Machine-learning estimates, not calculations

Q: What does surrogate HSE06 hybrid DFT give for S on C's site next to interstitial Ni in 4H-SiC (space group P63mc)?
A: The binding energy (S_{C}^{0} + Ni_{i}^{0} -> (S_{C}-Ni_{i})^{0}, > 0 is attractive) is 1.01 eV.

Q: What does ML-estimated HSE06 hybrid DFT give for an interstitial nickel atom neighboring niobium substituting for hafnium in monoclinic hafnium oxide (space group P21/c)?
A: The binding energy (neutral defects, > 0 is attractive) is 0.41 eV.

Task: estimate the ML-estimated HSE06 hybrid DFT result for an interstitial potassium atom neighboring rhenium substituting for aluminum in α-alumina.
Answer: binding energy (Re_{Al}^{+} + K_{i}^{+} -> (Re_{Al}-K_{i})^{2+}, > 0 is attractive) -0.22 eV